Calculated results with some random noise added

1. sapphire (Al₂O₃), carbon dopant on an oxygen site paired with a carbon dopant on an oxygen site (CO–CO): approximate HSE06 (remark: C_O–C_O(+6) may not be converged; a level of C_O–C_O may be missing) binding energy for C_{O}³⁺ + C_{O}³⁺ ⇌ (C_{O}–C_{O})⁶⁺ (isolated defects minus complex) 0.34 eV
2. wurtzite GaN, indium dopant on a gallium site paired with an arsenic dopant on a nitrogen site (InGa–AsN): approximate HSE06 binding energy for neutral pair from neutral constituents (isolated defects minus complex) 0.09 eV
3. monoclinic HfO2 in P21/c, C on O's site next to S on O's site: approximate HSE06 (remark: a level of C_O–S_O may be missing) binding energy for C_{O}²⁻ + S_{O}⁰ ⇌ (C_{O}–S_{O})²⁻ (isolated defects minus complex) 0.44 eV